{"compound": "HfSiB2Rh6", "space_group": "P-3m1", "method": "ML-r2SCAN meta-GGA", "lowest plasma frequency [eV]": 3.0}